Source of all values: a machine-learned model estimating the named method's output, not calculations or measurements. Some random noise has been added.

Using ML-estimated HSE06, we find that the pair binding energy (neutral charge states, negative if unbound) for a single Re atom replacing Ge directly beside the Cu-on-Ge substitution in germanium is about 0.35 eV.
The table lists the ML-estimated HSE06 neutral-pair binding energy (positive when the pair is more stable than its separate neutral parts) for substitutional Ge on the La site directly beside the As_O substitutional defect in La2O3 (P-3m1) as about 4.1 eV.
The table lists the ML-estimated r2SCAN+rVV10 separation energy per unit area (after relaxation, impurity kept on the side that minimizes the energy) for an interface holding Cl at a dose of 1.3e15 cm^-2 between Nb(110) and MgF2(101) (rutile structure) (remark: this method failed a lab check: a work of adhesion's change between two substrates) as 0.4 J/m².
System: the Zn(0001)/B-ended CuAl2-type W2B(001) stack with a sheet density of 3.2e14 O atoms per cm² between the layers (remark: this method has passed no lab check, and failed one on pairs that react); functional: ML-estimated r2SCAN+rVV10; relaxed work of separation (impurity left on the energetically preferred surface): about 1.4 J/m².
For reference, the ML-estimated HSE06 defect-defect binding energy for a single Be atom replacing Mo as a nearest neighbour of Si substituting for S in MoS2 (P63/mmc) (remark: all defects neutral) is about 1.44 eV.
Q: What is the ML-estimated r2SCAN bulk-to-interface segregation energy for an interface between NbGe2 (CrSi2 type) and Si(001) containing one Li atom in an interstitial position (remark: an idealized interface)? A: -0.4 eV.
Evaluating the minimum segregation energy (interface minus semiconductor interior, at the most favourable site) for the Li_i defect in the interfacial region of YGe (CrB type)/Si(111) (remark: an idealized interface) with ML-estimated r2SCAN gives -0.1 eV.
For a system consisting of the Pd(001)-on-corundum-type Al2O3(11-20) interface carrying an amount of F equivalent to 3/4 ML (remark: not checked against measurements), the ML-estimated r2SCAN relaxed film-substrate work of separation is 2.21 J/m².
ML-estimated HSE06 predicts the defect binding energy (pair and separate parts all uncharged, positive means bound) for Se at a site normally held by Ge and a substitutional Sr atom side by side in Ge (Fd-3m) to be 2.5 eV.
In ML-estimated HSE06, the pair binding energy (neutral charge states, negative if unbound) associated with a complex of the Sb_Al substitutional defect and F at a site normally held by O at nearest-neighbour separation in α-Al2O3 is 1.6 eV.
The pair binding energy obtained with ML-estimated HSE06 for an extra Ru atom between lattice sites adjacent to Ru occupying one Si site in Si (Fd-3m) (remark: all defects neutral) is 1.9 eV.
In this work, the segregation energy (energy change on moving the dopant from inside the semiconductor to its most stable interface site) for a single Al interstitial sitting between the Cr3Ge film and the SiGe(001) surface (remark: an idealized interface) at the ML-estimated r2SCAN level is about -2.71 eV.
Estimated overall cluster binding energy (all species neutral, positive when more stable than the fully separated parts) for the vacancy-dopant cluster Te2SV in silicon (ML-estimated HSE06): 8.5 eV.
Q: What is the ML-estimated HSE06 sequential binding energy (energy with which the preformed neutral cluster holds one further neutral interstitial) for a monovacancy with one B substituted in its first shell in silicon with interstitial Cl attached? A: 4.5 eV.
For a film of In(101) on rock salt-type LiF(110) with a sheet density of 6.7e14 Ti atoms per cm² at the interface (remark: not checked against measurements), the ML-estimated r2SCAN work of adhesion (energy per area to part the interface into relaxed surfaces, leaving the impurity where the energy is lower) is 0.9 J/m2.
